- Rb2PdH6 (Fm-3m), Pd-on-Rb antisite defect (Pd_{Rb}): ML-r²SCAN with HSE06 band edges (remark: further charges may be stable) transition level above valence band (+1/0) 2.18 eV